crystal; theory; remark; Φ_Bn [eV]
HfOs–N-terminated diamond(001) interface; ML-r2SCAN with HSE06 band edges; this method failed a lab check; 3.49
Sc–AlN(10-10) interface; ML-r2SCAN with HSE06 band edges; this method failed a lab check; 2.36
PtGa2–ZnO(000-1) interface; ML-r2SCAN with HSE06 band edges; this method failed a lab check; 0.18
NbSn2–Si(001) interface, with H segregated at the interface; ML-r2SCAN with HSE06 band edges; this method failed a lab check; 0.48
Hf5Si3–β-Ga2O3(100) interface; ML-r2SCAN with HSE06 band edges; this method failed a lab check; 0.12
ScZn–AlN(000-1) interface; ML-r2SCAN with HSE06 band edges; this method failed a lab check; 1.64
Y5Ge3–ZnS(110) interface; ML-r2SCAN with HSE06 band edges; this method failed a lab check; 0.81
PtBi–Si(110) interface, with Te segregated at the interface; ML-r2SCAN with HSE06 band edges; this method failed a lab check; 0.51
VB2–InGaP2(001) interface; ML-r2SCAN with HSE06 band edges; this method failed a lab check; 0.76
Gd3Si5–c-BN(001) interface; ML-r2SCAN with HSE06 band edges; "this method failed a lab check; 4f levels left out"; 3.37
TiNi on H-terminated diamond(001); ML-r2SCAN with HSE06 band edges; this method failed a lab check; 4.55
Mo8P5 on Si(001), with segregated B; ML-r2SCAN with HSE06 band edges; this method failed a lab check; 0.57